A machine-learned model estimated all of the following values to approximate the stated functional; they are not calculations or measurements. Some random noise has been added.

We report the ML-predicted r2SCAN interface segregation energy (lowest-energy interface site minus semiconductor bulk site) for interstitial Fe at the interface between Zr5Ge3 and SiGe(001) (remark: an idealized interface) as -2.90 eV.
The ML-predicted HSE06 functional places the neutral-interstitial binding energy for the defect in Si made by adding Hf at an interstitial site to a single Sb3V defect at about 1.8 eV.
Going by ML-predicted r2SCAN+rVV10, the relaxed work of adhesion for Cu(111)/β-YF3-type YF3(010) with 9.0 atoms of C per square nanometre between film and substrate (remark: this method failed a lab check: a work of adhesion's change between two substrates) should be about 0.6 J/m².
We report the ML-predicted r2SCAN film-substrate work of separation (including relaxation, with the impurity remaining on the surface where it is more stable) for the AgMg(110)/Mg-ended MgB2(0001) (aluminium diboride structure) interface with 1.3e15 atoms/cm² of B (remark: not checked against measurements) as about 1.5 J/m2.
As for a complex of the Mn-on-Al substitution and a single Fe interstitial at nearest-neighbour separation in zinc-blende AlAs, the neutral complex binding energy with ML-predicted HSE06 comes out at about 1.3 eV.
Our ML-predicted HSE06 estimate of the neutral-state binding energy for the nearest-neighbour configuration of the Mo-on-Zn substitution and C at a site normally held by Se in zinc-blende ZnSe is about 4.0 eV.
As for a single Hf interstitial in the first coordination shell of one Si atom in place of a host S atom in bulk 2H-MoS2 (remark: all defects neutral), the defect-defect binding energy with ML-predicted HSE06 comes out at 2.1 eV.
Evaluating the pair binding energy (energy of the isolated neutral defects minus that of the neutral pair) for Se occupying one O site immediately neighbouring an interstitial Cl atom in SnO2 (P42/mnm) with ML-predicted HSE06 gives 1.0 eV.
Density functional theory with ML-predicted HSE06 puts the neutral-state binding energy for one Bi atom in place of a host Te atom and Br at a site normally held by Te on neighbouring sites in zinc-blende ZnTe at about 1.9 eV.
For a single Bi atom replacing Se paired with B substituting for Mo at nearest-neighbour distance in monolayer MoSe2, the association energy (energy released on pairing, with all species neutral) expected from ML-predicted HSE06 is 1.18 eV.
Density functional theory with ML-predicted r2SCAN puts the work of separation for the Au(111)/RuO2(101) (rutile structure) stack with Cl impurities at 7.2e14 cm⁻² between the layers (remark: not checked against measurements) at 0.4 J/m2.
Note that the ML-predicted HSE06 pair binding strength (energy by which the neutral pair lies below its separate neutral constituents) for substitutional Au immediately neighbouring the Ca-on-Si substitution in silicon is about 2.15 eV.
Result for a single Ru interstitial placed at the amorphous La0.9Ga0.1O1.5-on-SiGe(001) interface (remark: an idealized interface; a learned potential made the glass), ML-predicted r2SCAN level, dopant segregation energy (best interface site relative to the semiconductor interior, negative if the interface is preferred): -0.4 eV.
Estimated segregation energy (negative when the best interface site is more stable than a site inside the semiconductor) for one Pt atom in an interstitial position at the SiGe(001) face beneath a layer of Yb3Ge5 (AlB2 type with ordered vacancies) (remark: an idealized interface) (ML-predicted r2SCAN): about -3.5 eV.
The table lists the ML-predicted HSE06 pair binding energy (energy of the isolated neutral defects minus that of the neutral pair) for an extra Ti atom between lattice sites paired with Cl at a site normally held by C at nearest-neighbour distance in diamond as 3.9 eV.
If ML-predicted r2SCAN is used for a substitutional Mg atom at the plane of contact between Ti3Au and Si(001) (remark: an idealized interface), the resulting segregation energy per atom (most stable interface position minus a position inside the semiconductor) is -2.91 eV.
Going by ML-predicted HSE06, the pairing energy (isolated neutral defects minus neutral pair, positive if bound) for Cr at a site normally held by Ge next to H on a host lattice site in Ge (Fd-3m) should be 1.4 eV.
Our ML-predicted r2SCAN estimate of the segregation energy (final minus initial energy as the dopant leaves the semiconductor interior for the best interface site) for the PtGe2/Si(001) interface with S substituting for Si (remark: an idealized interface) is -2.70 eV.
